ML-r²SCAN with HSE06's shift predicts that glassy Ca-doped TiO$_{2}$ (20 cation % Ca) (remark: a learned potential made the glass; this method failed a lab check) has a refractive index at a wavelength of 633 nm of 2.276.
ML-r²SCAN with HSE06's shift predicts that glassy Si$_{36.7}$Al$_{4.1}$O$_{19}$N$_{40.3}$ (remark: a learned potential made the glass; this method failed a lab check) has a refractive index at a wavelength of 633 nm of 1.884.
ML-r²SCAN with HSE06's shift gives amorphous Sn54Al46 oxide (remark: a learned potential made the glass; this method failed a lab check) a refractive index at a wavelength of 633 nm of 1.916.
ML-r²SCAN with HSE06's shift predicts that glassy Ta-Hf-Mg-Nb-O (cation ratio Ta:Hf:Mg:Nb = 42:32:15:11) (remark: a learned potential made the glass; this method failed a lab check) has a refractive index at a wavelength of 633 nm of 2.072.
ML-r²SCAN with HSE06's shift gives glassy lanthanum-silicon-hydrogen (28 at.% La, 32 at.% Si and 40 at.% H, ρ = 1.985 g/cm³) (remark: a learned potential made the glass; this method failed a lab check) a refractive index at a wavelength of 633 nm of 2.606.
ML-r²SCAN with HSE06's shift predicts that glassy Ba-B-O (cation ratio Ba:B = 69:31) (remark: a learned potential made the glass; this method failed a lab check) has a refractive index at a wavelength of 633 nm of 1.841.
ML-r²SCAN with HSE06's shift gives glassy Si-Sr-Hf-O (cation ratio Si:Sr:Hf = 70:17:13) (remark: a learned potential made the glass; this method failed a lab check) a refractive index at a wavelength of 633 nm of 1.598.
ML-r²SCAN with HSE06's shift gives amorphous Te34Zn28W19Ga19 oxide (remark: a learned potential made the glass; this method failed a lab check) a refractive index at a wavelength of 633 nm of 2.003.